ML estimates for known or invented materials (not simulated directly)

a film of Mg on O-terminated diamond(001) was studied in ML-r2SCAN meta-GGA, where its areal energy density of the interface equals -5.46 J m-2.
Within ML-r2SCAN meta-GGA, SnRuF6 (R-3, No. 148) is found to have a CBM effective mass of 15.8 m₀.
CdZn2S3 (Cmc21, No. 36) was studied in ML-r2SCAN+rVV10, where its bulk modulus B_0 equals 75 GPa.
CdTe(110) with an Y2C(0001) overlayer was studied in ML-r2SCAN+rVV10 (remark: this method failed a lab check), where its work of interfacial separation equals 1.76 J m-2.
Within ML-r2SCAN, quasi-harmonic to first order, Ba3Zn3Co4O12 (Cm, No. 8) is found to have a mean linear thermal expansion coefficient at 300 K from r2SCAN of 9.6 ppm/K.
A (0001) slab of FeCo5IrPt (R-3, No. 148) was studied in ML-RPBE, where its ΔE_ads(HCOO) at the RPBE level equals -0.74 eV.
Sn3BiTe2 (P-4m2, No. 115) was studied in ML-r2SCAN+rVV10, where its bulk modulus B_0 equals 44.7 GPa.
Nb6Ga2P (P-62m, No. 189) was studied in ML-r2SCAN meta-GGA, where its Drude plasma energy ħΩ_p equals 3.11 eV.
Within ML-r2SCAN meta-GGA, a-Si0.82Ga0.18O1.91 (remark: a learned potential made the glass) is found to have an ε(0) of 4.49.
Within ML-r2SCAN with HSE06 band edges, F incorporated on the S sublattice (FS) in Li3GaS3 (Pnma, No. 62) (remark: further charges may be stable) is found to have a (1-/0) thermodynamic transition level above the valence band edge of 2.71 eV.
Within ML-r2SCAN meta-GGA, La6CrO12 (R-3, No. 148) (for T = 300 K) is found to have a k_L (no isotope scattering) of 2.37 W/m·K.
Within ML-r2SCAN, over all directions, BaNi3O4 (P-62c) is found to have a CBM effective mass of 1.69 m₀.
a-W0.56Ge0.44OxNy (N/(N+O) = 0.19) was studied in ML-r2SCAN meta-GGA (remark: a learned potential made the glass), where its ε(0) equals 9.8.
Within ML-r2SCAN+U+rVV10, chromium(II) bromide (CrBr2) (C2/m, No. 12) (remark: without LO-TO splitting) is found to have a highest Γ-point phonon frequency of 275 cm⁻¹.
Within ML-r2SCAN+rVV10, BaBr2(100) with a MoO3(100) overlayer (remark: this method failed a lab check) is found to have a work of interfacial separation of 0.23 J m-2.
Within ML-r2SCAN meta-GGA, the (100) surface of Zr4TiGa3 (Pmm2) is found to have a surface formation energy of 1.82 J m-2.
R-3c Ga2O3(01-12) on P63mc InN(0001)A was studied in ML-r2SCAN+rVV10 (remark: this method failed a lab check), where its work of interfacial separation equals 1.93 J m-2.
Pb(111)/MgAl2O4(001) was studied in ML-r2SCAN+rVV10 (remark: this method failed a lab check), where its work of separation (WoS) equals 0.40 J m-2.
amorphous Ni43B34Bi23 oxide was studied in ML-r2SCAN with HSE06's shift (remark: a learned potential made the glass; this method failed a lab check), where its predicted optical band gap (Tauc) equals 3.96 eV.
B18Fe65Si17 metallic glass was studied in ML-r2SCAN meta-GGA (remark: a learned potential made the glass; the modulus is about 15% above a fully relaxed glass's), where its Young's modulus equals 181 GPa.
Within ML-r2SCAN+rVV10, a-Mg0.57Si0.34P0.09O1.475 (remark: a learned potential made the glass) is found to have a gravimetric density of 2.82 g cm⁻³.
The (110) surface of SrSi (I41/amd) was studied in ML-r2SCAN+rVV10, where its work function Φ equals 2.59 eV.
Within ML-r2SCAN meta-GGA, Ca3Zr8 (Immm, No. 71) is found to have a bulk modulus B_0 of 53 GPa.
LaAg2TiO6 (P21/c, No. 14) was studied in ML-r2SCAN meta-GGA, where its shear elastic modulus equals 49 GPa.
Rb4AuBr3 (Cmmm, No. 65) was studied in ML-r2SCAN+rVV10, where its CBM effective mass equals 0.78 m₀.
The (100) surface of ScAu3 (I4/mmm) was studied in ML-r2SCAN meta-GGA, where its surface formation energy equals 1.17 J m-2.
Within ML-r2SCAN meta-GGA, CaGaAlTe4 (Cmcm) is found to have a m_h of 0.67 m₀.
FeNiZn6 (P4/mmm, No. 123) was studied in ML-r2SCAN meta-GGA, where its bulk modulus B_0 equals 123 GPa.
Within an ML model of the study of a defect (r2SCAN+rVV10, against HSE06's band edges), the K interstitial (K_i) in ordered Mg0.25Hg0.75Se (P-43m, No. 215) (remark: further charges may be stable) is found to have a defect formation energy at mid-gap under the most favorable growth conditions of 0.67 eV.
Within ML-r2SCAN meta-GGA, a film of Ag on AlSb(001) is found to have an areal energy density of the interface of 0.67 J m-2.
Cs2SnCl6(110) with an InGa3N4(010) [wurtzite (11-20)] overlayer, coincidence cell 2 was studied in ML-r2SCAN+rVV10 (remark: this method failed a lab check), where its work of interfacial separation equals 0.30 J m-2.
a-As65Ge31Sb4 was studied in ML-r2SCAN+rVV10 (remark: a learned potential made the glass), where its Young's modulus equals 41.4 GPa.